At the ML-HSE06 with spin-orbit coupling where it matters, averaged at 300 K level, tetragonal Ba3RaSe4 (No. 88) shows an average hole effective mass (HSE06) of 0.93 mₑ.

At the ML-r2SCAN, averaged at 300 K, over all directions level, cubic InO2 (No. 205) shows a mean hole effective mass m_h* of 3.6 mₑ.

According to ML-r2SCAN+rVV10, La2AuAlTe5 (Cmc21) has an effective hole mass of 0.58 mₑ.

According to ML-r2SCAN+rVV10, orthorhombic NaPdPaSe3 (No. 63) has an effective hole mass of 1.57 mₑ.

According to ML-r2SCAN+rVV10, triclinic LiCuZnIn2Te5 (No. 1) has an effective hole mass of 0.63 mₑ.

According to ML-r2SCAN+rVV10, tetragonal Ba4BiPO (No. 107) has an effective hole mass of 0.34 mₑ.

According to ML-r2SCAN+rVV10, Pb2HgO2Br2 (C2/m) has an effective hole mass of 1.27 mₑ.

At the ML-r2SCAN+rVV10 level, tetragonal GeCaTe2 (No. 141) shows an effective hole mass of 0.294 mₑ.

At the ML-r2SCAN+rVV10 level, orthorhombic SrLaCuTe3 (No. 63) shows an effective hole mass of 0.82 mₑ.

According to ML-r2SCAN meta-GGA, Rb2Na4Ca3S6 (Fmmm) has an effective hole mass of 1.80 mₑ.

At the ML-r2SCAN, averaged at 300 K, over all directions level, tetragonal Ga4Si22Ge3C4 (No. 132) shows a mean hole effective mass m_h* of 0.322 mₑ.

According to ML-r2SCAN+rVV10, Cs3Rb4LiCl8 (R-3m) has an effective hole mass of 5.5 mₑ.

At the ML-r2SCAN meta-GGA level, SrTaO2N (Cc) shows an effective hole mass of 0.92 mₑ.

According to ML-r2SCAN+rVV10, triclinic C14H8N2O8 (No. 2) has an effective hole mass of 7.8 mₑ.

At the ML-r2SCAN meta-GGA level, orthorhombic GdHfInO5 (No. 29) shows an effective hole mass of 3.09 mₑ.

According to ML-r2SCAN meta-GGA, ErGaF6 (R-3) has an effective hole mass of 8.9 mₑ.

At the ML-r2SCAN meta-GGA level, orthorhombic Ba3ZrF10 (No. 63) shows an effective hole mass of 14.8 mₑ.

According to ML-r2SCAN+U, monoclinic ScZnCuO4 (No. 7) has an effective hole mass of 3.00 mₑ.

At the ML-r2SCAN+rVV10 level, NaSnP (R3m) shows an effective hole mass of 0.51 mₑ.

At the ML-r2SCAN+rVV10 level, triclinic ordered Sr0.25Ca0.75Se (No. 2) shows an effective hole mass of 0.79 mₑ.

According to ML-r2SCAN meta-GGA, tetragonal Sr3Ti2O7 (No. 139) has an effective hole mass of 2.30 mₑ.

According to ML-r2SCAN+rVV10, tetragonal Na2CuCl3 (No. 139) has an effective hole mass of 3.12 mₑ.

At the ML-r2SCAN+rVV10 level, tetragonal ordered CsTl4Br2.5Cl2.5 (No. 107) shows an effective hole mass of 0.81 mₑ.

According to ML-r2SCAN meta-GGA, monoclinic La3YSi6N8O6 (No. 4) has an effective hole mass of 2.58 mₑ.